Within ML-r2SCAN meta-GGA, the Pt–Sn antisite pair in SnPtZr (#190) (charge: 0) is found to have a formation energy of a close antisite pair of 2.92 eV.
Within ML-r2SCAN+rVV10, Cd and S on each other's sites in Bi2CdSe2S2 (R-3m) (charge: 0) is found to have a formation energy of a close antisite pair of 2.87 eV.
The Te–Os antisite pair in Os₃Ba₂Te₃ (#187) (charge: 0) was studied in ML-r2SCAN meta-GGA, where its formation energy of a close antisite pair equals 3.45 eV.
The P–S antisite pair in ordered P₂Se₂.₈S₄.₂ (#118) (charge: 0) was studied in ML-r2SCAN meta-GGA, where its formation energy of a close antisite pair equals 2.80 eV.
The Ga–Pt antisite pair in GaPtCa (#190) (charge: 0) was studied in ML-r2SCAN meta-GGA, where its formation energy of a close antisite pair equals 1.11 eV.
The Fe–Sc antisite pair in Au₂RuFe₂Sc₂O₁₁ (#11) (charge: 0) was studied in ML-r2SCAN meta-GGA, where its formation energy of a close antisite pair equals 0.71 eV.
The Fe–Ni antisite pair in NiFe (#123) (charge: 0) was studied in ML-r2SCAN meta-GGA, where its formation energy of a close antisite pair equals 0.52 eV.
Th and Sc on each other's sites in Sc4ThN5 (Immm) (charge: 0) was studied in ML-r2SCAN meta-GGA, where its formation energy of a close antisite pair equals -0.23 eV.
The Co–Hf antisite pair in CoV₂Hf (#99) (charge: 0) was studied in ML-r2SCAN meta-GGA, where its formation energy of a close antisite pair equals 1.79 eV.
The W–Te antisite pair in W₇Te₂S₁₂ (#8) (charge: 0) was studied in ML-r2SCAN+rVV10, where its formation energy of a close antisite pair equals 7.34 eV.
The In–La antisite pair in InLaO₃ (#167) (charge: 0) was studied in ML-r2SCAN meta-GGA, where its formation energy of a close antisite pair equals 2.10 eV.
Within ML-r2SCAN meta-GGA, Ni and Ga on each other's sites in Ni3Ga (Pm-3m) (charge: 0) is found to have a formation energy of a close antisite pair of 1.08 eV.
The In–Si antisite pair in In₂ZnSiP₄ (#121) (charge: 0) was studied in ML-r2SCAN meta-GGA, where its formation energy of a close antisite pair equals 0.56 eV.
Within ML-r2SCAN meta-GGA, the Al–Bi antisite pair in Bi₂Al₂Y₅ (#64) (charge: 0) is found to have a formation energy of a close antisite pair of 0.90 eV.
Within ML-r2SCAN meta-GGA, the Zn–Al antisite pair in Al₂Zn₃N₄ (#15) (charge: 0) is found to have a formation energy of a close antisite pair of 1.03 eV.
Within ML-r2SCAN meta-GGA, the Ti–Pd antisite pair in SnTiPd₂ (#225) (charge: 0) is found to have a formation energy of a close antisite pair of 1.10 eV.